Estimates for ideal, clean interfaces

## orthorhombic Pd3B(001) deposited on orthorhombic V6Si5(110)
surrogate r2SCAN+rVV10 results
work of separation: 3.59 J/m²

## TiAl-terminated Ti3AlC(001)–RuAl(110) interface
surrogate r2SCAN+rVV10 results
remark: this method has passed no lab check, and failed one on pairs that react
work of separation: 3.93 J/m²

## trigonal Ni2In3(0001) deposited on Mn5Si3-type Y5Si3(0001)
surrogate r2SCAN+rVV10 results
work of separation: 2.22 J/m²

## Sc(0001) on W2C(101) (ζ-Fe2N structure)
surrogate r2SCAN+rVV10 results
remark: this method has passed no lab check, and failed one on pairs that react
work of separation: 4.4 J/m²

## cubic HfB12(111) deposited on C54 RuAl2(001)
surrogate r2SCAN+rVV10 results
remark: this method failed a lab check: work of separation
work of separation: 4.27 J/m²

## cubic ScPdSb(110) deposited on cubic CdSe(110)
surrogate r2SCAN+rVV10 results
work of separation: 1.58 J/m²

## cubic Ge(100) deposited on monoclinic Sb2AsS2(20-1)
surrogate r2SCAN+rVV10 results
work of separation: 0.6 J/m²

## P4/mmm TiAl(001) on P6/mmm CoSn(10-10)
surrogate r2SCAN+rVV10 results
work of separation: 3.84 J/m²

## tetragonal Pt2Si(112) deposited on NaCl-type LiI(100)
surrogate r2SCAN+rVV10 results
remark: this method failed a lab check: work of separation
work of separation: 0.56 J/m²

## F-43m InSb(100) on P41212 TeO2(101)
surrogate r2SCAN+rVV10 results
work of separation: 0.6 J/m²

## Fd-3m PrPt2(110) on Fm-3m K2PtCl6(110)
surrogate r2SCAN+rVV10 results
remark: this method failed a lab check: work of separation
work of separation: 1.69 J/m²

## 3C-Ag(100) deposited on tetragonal Bi2O2Se(101)
surrogate r2SCAN+rVV10 results
remark: this method failed a lab check: work of separation
work of separation: 0.82 J/m²

## rhombohedral Ni3Se2(10-11) deposited on L12 ThRh3(100)
surrogate r2SCAN+rVV10 results
work of separation: 3.02 J/m²

## cubic ZrRh3(110) deposited on orthorhombic CaAg(001)
surrogate r2SCAN+rVV10 results
work of separation: 3.04 J/m²

## rhombohedral CuGaO2(01-12) deposited on orthorhombic Rh2S3(100)
surrogate r2SCAN+rVV10 results
work of separation: 0.86 J/m²

## tetragonal Ca2ZnN2(110) deposited on tetragonal BaS3(001)
surrogate r2SCAN+rVV10 results
work of separation: 0.36 J/m²